Estimated by a model fitted to DFT

Pm-3m AuZn(110) on Pnma TiB(001) was studied in ML-predicted r²SCAN+rVV10, where its interface separation energy equals 3.14 J/m². Within ML-predicted r²SCAN+rVV10, a film of V2GaC (10-10) on CdSiAs2 (101) (remark: this method failed a lab check: work of separation) is found to have an interface separation energy of 1.33 J/m². tungsten carbide-type TaN (10−10) with an Ir (111) overlayer was studied in ML-predicted r²SCAN+rVV10 (remark: this method has passed no lab check, and failed one on pairs that react), where its work of interfacial separation per unit area equals 2.67 J/m². Within ML-predicted r²SCAN+rVV10, a film of YPt3 (111) on K2S (111) (remark: this method failed a lab check: work of separation) is found to have an interface separation energy of 0.72 J/m². Fddd TiGe2(010) on P6/mmm NbAu2(11-20) was studied in ML-predicted r²SCAN+rVV10, where its interface separation energy equals 2.98 J/m². a film of SrRuO3 (100) on TiAl (001) was studied in ML-predicted r²SCAN+rVV10, where its interface separation energy equals 4.29 J/m². a film of Ti3AlN (110) on MoP (10-11) was studied in ML-predicted r²SCAN+rVV10, where its interface separation energy equals 4.89 J/m². P63/mmc Ru(0001) on Fd-3m LaRh2(100) was studied in ML-predicted r²SCAN+rVV10, where its interface separation energy equals 3.63 J/m². Within ML-predicted r²SCAN+rVV10, a film of Pt (100) on KNdTe2 (0001) (remark: this method failed a lab check: work of separation) is found to have an interface separation energy of 0.72 J/m². a film of cubic TaN (100) on FeRh (100) was studied in ML-predicted r²SCAN+rVV10, where its interface separation energy equals 3.47 J/m². a film of Co2FeSi (110) on LaGaO3 (100) was studied in ML-predicted r²SCAN+rVV10 (remark: this method failed a lab check: work of separation), where its interface separation energy equals 2 J/m². Im-3m W(110) on Imma BaAg2(112) was studied in ML-predicted r²SCAN+rVV10, where its interface separation energy equals 2.49 J/m². Pnma NiSi(111) on Cmcm BaZnOS(001) was studied in ML-predicted r²SCAN+rVV10 (remark: this method failed a lab check: work of separation), where its interface separation energy equals 0.94 J/m². a film of VB2 (10-11) on Co3O4 (110) was studied in ML-predicted r²SCAN+rVV10 (remark: this method failed a lab check: work of separation), where its interface separation energy equals 2.62 J/m². a film of SrMoO4 (001) on CdCN2 (01-12) was studied in ML-predicted r²SCAN+rVV10, where its interface separation energy equals 0.57 J/m². Within ML-predicted r²SCAN+rVV10, a film of YIr2 (110) on TiAl3 (112) is found to have an interface separation energy of 4.17 J/m². a film of Mo (111) on hexagonal La (0001) was studied in ML-predicted r²SCAN+rVV10, where its interface separation energy equals 3.2 J/m². Within ML-predicted r²SCAN+rVV10, a film of YZn (100) on TaON (100) (remark: this method failed a lab check: work of separation) is found to have an interface separation energy of 3.19 J/m². a film of HoTl (100) on V3B4 (001) was studied in ML-predicted r²SCAN+rVV10, where its interface separation energy equals 3.53 J/m². Within ML-predicted r²SCAN+rVV10, a film of Ni (111) on NbTe2 (20-1) is found to have an interface separation energy of 1.63 J/m². a film of CaAg (001) on Ti3B4 (001) was studied in ML-predicted r²SCAN+rVV10, where its interface separation energy equals 1.54 J/m². a film of FeCo (110) on OsP2 (101) was studied in ML-predicted r²SCAN+rVV10 (remark: this method failed a lab check: work of separation), where its interface separation energy equals 3.43 J/m². P-4m2 InGaSb2(100) [zincblende (110)] on P63/mmc GaS(0001) was studied in ML-predicted r²SCAN+rVV10, where its interface separation energy equals 0.19 J/m². a film of CsICl2 (01-12) on KTaO3 (110) was studied in ML-predicted r²SCAN+rVV10, where its interface separation energy equals 0.46 J/m². WO3 (001) with a W (110) overlayer was studied in ML-predicted r²SCAN+rVV10 (remark: this method failed a lab check: a work of adhesion's change between two substrates), where its work of interfacial separation per unit area equals 1.65 J/m². P4/mmm TiAl(110) on Pbcn FeAl3Si2(001) was studied in ML-predicted r²SCAN+rVV10, where its interface separation energy equals 2.84 J/m². a film of NdZn (110) on Pt2B (0001) was studied in ML-predicted r²SCAN+rVV10, where its interface separation energy equals 3.62 J/m². Pm-3m LaZn(110) on Pm-3m RuAl(100) was studied in ML-predicted r²SCAN+rVV10, where its interface separation energy equals 4.37 J/m². Within ML-predicted r²SCAN+rVV10, a film of Ag2F (01-11) on Ni5Ge3 (110) is found to have an interface separation energy of 1.66 J/m². a film of rhombohedral CuAlO2 (01-12) on SnF4 (001) was studied in ML-predicted r²SCAN+rVV10, where its interface separation energy equals 0.62 J/m². a film of PtO2 (010) on CaF2 (110) was studied in ML-predicted r²SCAN+rVV10, where its interface separation energy equals 0.43 J/m². Within ML-predicted r²SCAN+rVV10, a film of ScAl3 (100) on MoC (10-10) is found to have an interface separation energy of 4.36 J/m².